Learned estimates of DFT results for known or invented materials.

| Crystal | Space group | Case | Theory | Remark | Result |
|---|---|---|---|---|---|
| BaAu2Ge2 | #139 | - | ML-DFT (r2SCAN) | without LO-TO splitting | maximum zone-center phonon frequency (no LO-TO splitting) 179 1/cm |
| RbSrAsO3 | #99 | - | ML-hybrid DFT (HSE06) | - | predicted band gap E_g 4.54 eV |
| amorphous In55Si35P10 | - | - | ML-DFT (r2SCAN) | a learned potential made the glass | mass density (ρ) 5.64 g/cm³ |
| LiLuO2(0001) surface | #166 | from the bulk band edges | ML-hybrid DFT (HSE06) | - | ionization energy 4.80 eV |
| Ibam SiS2 (010)/P-3m1 BaMg2P2 (0001) stack | - | - | ML-r2SCAN+rVV10 with HSE06 band edges | - | valence-band edge of SiS2 above that of BaMg2P2 -2.92 eV |
| ScNi5Al2 | I4/mmm | (116) surface | ML-DFT-PBEsol | - | surface energy σ 2.08 J m⁻² |
| NiSeO3·2H2O | P21/c | (10-2) surface | ML-DFT (r2SCAN) | - | energy of adsorption of OH (r²SCAN meta-GGA) 1.54 eV |
| SrIr2O4 | #62 | interstitial iridium (Ir_i), under the most favorable growth conditions for the defect | ML-r2SCAN with HSE06 band edges | further charges may be stable | formation energy (E_F = E_g/2) 6.63 eV |
| ZrV3(10-17) surface | #166 | - | ML-DFT (r2SCAN) | - | workfunction 3.65 eV |
| Al2In2Ga2B2SbP7 | #6 | - | ML-r2SCAN+rVV10 | - | predicted band gap E_g 0.95 eV |
| TaAsO5 | C2 | neutral O vacancy, O-rich | ML-DFT (r2SCAN) | - | formation energy E_f 2.02 eV |
| Au (111) deposited on Nb-terminated aluminium diboride-structured NbB2 (0001) | - | - | ML-r2SCAN+rVV10 | this method failed a lab check | W_sep 4.11 J m⁻² |
| PbSeO3 | Pnma | F on O's site, in the growth that favours it most | ML-r2SCAN with HSE06 band edges | further charges may be stable | formation energy (E_F = E_g/2) 0.83 eV |
| TaCu3 | P4/nmm | - | ML-DFT (r2SCAN) | - | K_0 172 GPa |
| V2C on AlGaSb2(110) | - | - | ML-r2SCAN with HSE06 band edges | this method failed a lab check | Schottky barrier Φ_n 0.32 eV |
| Ti3Co2Cu | #123 | - | ML-DFT (r2SCAN) | - | K_0 150 GPa |
| Pu4ZrTe2O12 | #8 | - | ML-DFT (r2SCAN) | - | predicted band gap E_g 0.47 eV |
| LiYSO | #15 | 300 K | ML-DFT (r2SCAN) | - | phonon thermal conductivity of the isotopically pure crystal 4.7 W/m-K |
| Al5H30Ir3Rh2O30 | P-1 | - | ML-DFT (r2SCAN) | without LO-TO splitting | maximum zone-center phonon frequency (no LO-TO splitting) 3531 1/cm |
| Na2Si9Mg | #25 | - | ML-DFT (r2SCAN) | - | predicted band gap E_g 0.00 eV |
| RhTi2Se4 | C2/m | - | ML-DFT (r2SCAN) | - | shear modulus 48.6 GPa |
| AlAs–Hg0.1875Cd0.8125S0.375Se0.625 heterointerface, pseudomorphic on ZnTe(001) | - | - | ML-HSE06+SOC | this method failed a lab check | conduction-band edge of Hg0.1875Cd0.8125S0.375Se0.625 above that of AlAs -0.88 eV |
| Fe2VSe4 | Cm | (100) surface | ML-RPBE | - | energy of oxygen adsorption with the revised Perdew–Burke–Ernzerhof (RPBE) functional 1.06 eV |
| B3S3Br3 | R-3 | - | ML-r2SCAN+rVV10 | - | average electron effective mass 1.91 m₀ |
| Yb4Ga2Sb2Se3 | #166 | neutral selenium vacancy defect (Vac_Se), Se-rich | ML-DFT (r2SCAN) | - | formation energy E_f 5.11 eV |
| AgBiSe2 | #62 | - | ML-r2SCAN+rVV10 | - | K_0 41.0 GPa |
| S16H12MnN2O6 | P21/c | - | ML-r2SCAN+rVV10 | - | shear modulus 8.2 GPa |
| amorphous Hf47Al33Ta20 oxide | - | - | ML-r2SCAN with HSE06's shift | a learned potential made the glass; this method failed a lab check | predicted Tauc bandgap E_g 5.04 eV |
| a-SiO2–Ta2O5–BaO (80.9 mol% SiO2, 15.6 mol% Ta2O5, 3.5 mol% BaO) | - | - | ML-r2SCAN with HSE06's shift | a learned potential made the glass; this method failed a lab check | predicted Tauc bandgap E_g 5.31 eV |
| monolayer SnO on HfTe2 | - | - | ML-r2SCAN+rVV10 with HSE06 band edges | this method failed a lab check | Schottky barrier Φ_n 2.63 eV |
| RhTe2/1L PdS2 contact | - | - | ML-r2SCAN+rVV10 | - | unrelaxed W_sep 0.32 J m⁻² |
| TiIr3Zn2 | P4/mmm | (103) surface | an ML model of the study of adsorption in HSE06+D4 (starting from r2SCAN's structures) | - | HSE06-D4 E_ad of H -1.15 eV |